Surrogate-model predictions for possibly hypothetical materials:

ML PtSe₂ supported on NiSi₂(111)
functional: ML-r2SCAN+rVV10
rigid work of separation: 0.72 J m⁻²

Ag alloyed with Mn (T = 550 K)
functional: ML-DFT-r2SCAN
free energy of grain boundary segregation: -0.01 eV

Pnma SrCaGe(100) on R-3 CaSnO3(10-14), fit 3
functional: ML-r2SCAN+rVV10 with HSE06 band edges
barrier height for holes going from SrCaGe to CaSnO₃: 4.26 eV

NaTi₂N₃ (space group P6₃/mmc, no. 194)
functional: ML-DFT-r2SCAN
ΔE_f: -1.46 eV/atom

ordered K₀.₇₅Li₀.₂₅TaO₃ (space group P4mm, no. 99)
functional: ML-DFT-r2SCAN
ΔE_f: -2.92 eV/atom

KNa₂PO₄ (space group P2₁/c, no. 14)
functional: ML-DFT-r2SCAN
electronic dielectric constant: 2.27

La4CuIn3 (space group P4/mmm)
functional: ML-DFT-r2SCAN
estimated bandgap energy: 0.00 eV

ordered Mg₀.₇₅Cd₀.₂₅Se (space group P-43m, no. 215), Cd–Mg exchange defect, charge: 0
functional: ML-r2SCAN+rVV10
ΔE for site exchange of a nearby atom pair: 0.00 eV